Estimated by a model fitted to DFT

Formula & Functional & Remark & Interfacial work of separation [J m⁻²] \\
\hline
Ag(100) grown on LaP(100) & ML-estimated r2SCAN+rVV10 & this method failed a lab check: work of separation & 1.3 \\
I-42m Cu2CdSnTe4(101) on Pnma GeS(100) & ML-estimated r2SCAN+rVV10 & - & 0.3 \\
TiAl-terminated Ti3AlC(001)/Ir(111) interface & ML-estimated r2SCAN+rVV10 & this method has passed no lab check, and failed one on pairs that react & 4.8 \\
Fm-3m ThP(100) on P4/mbm YB4(110) & ML-estimated r2SCAN+rVV10 & - & 2.2 \\
P63/mmc Dy(10-10) on Pm-3m KMgF3(100) & ML-estimated r2SCAN+rVV10 & this method failed a lab check: work of separation & 0.9 \\
TiGa3(001) grown on NiGe(001) & ML-estimated r2SCAN+rVV10 & - & 2.6 \\
Ca(111) grown on CuInSe2(101) & ML-estimated r2SCAN+rVV10 & this method failed a lab check: work of separation & 2 \\
Fm-3m YB12(111) on Fd-3m ZrW2(111) & ML-estimated r2SCAN+rVV10 & - & 8 \\
P4/nmm HfSiS(001) on I-42m NiSi3P4(102) & ML-estimated r2SCAN+rVV10 & this method failed a lab check: work of separation & 0.3 \\
YScO3(100) grown on AgCl(100) & ML-estimated r2SCAN+rVV10 & - & 0.9 \\
TaRu(101) grown on CdZnTe2(112) [zincblende (110)] & ML-estimated r2SCAN+rVV10 & this method failed a lab check: work of separation & 1.9 \\
NiSb(10-11) grown on SiC(100) [F-43m] & ML-estimated r2SCAN+rVV10 & this method failed a lab check: work of separation & 3.7 \\
Im-3m W(100) on R-3m NaHF2(01-12) & ML-estimated r2SCAN+rVV10 & this method failed a lab check: work of separation & 0.8 \\
Cu(111) grown on Nb3Pt(110) & ML-estimated r2SCAN+rVV10 & - & 3.6 \\
CuGaO2(01-12) grown on CsBr(100) & ML-estimated r2SCAN+rVV10 & - & 0.5 \\
I4/m Ga2Te5(121) on P4/nmm BaZrN2(001) & ML-estimated r2SCAN+rVV10 & - & 0.7 \\
AuSn4(010) grown on NdCd(111) & ML-estimated r2SCAN+rVV10 & - & 2.1 \\
Nb2AlC(0001) grown on YRh2(111) & ML-estimated r2SCAN+rVV10 & - & 4 \\
CrO2(101) grown on CaI2(0001) & ML-estimated r2SCAN+rVV10 & this method failed a lab check: work of separation & 0.3 \\
MoP(10-11) grown on PdTe(10-10) & ML-estimated r2SCAN+rVV10 & - & 2 \\
Cmcm YGe(001) on P4/mbm V3B2(201) & ML-estimated r2SCAN+rVV10 & - & 2.8 \\
hexagonal NbN(10-12) grown on BaBiO3(111) & ML-estimated r2SCAN+rVV10 & this method failed a lab check: work of separation & 4.2 \\
PtIn2(111) grown on HoS(100) & ML-estimated r2SCAN+rVV10 & - & 1.3 \\
CoGa(111) grown on ThNi2(10-11) & ML-estimated r2SCAN+rVV10 & - & 3.8 \\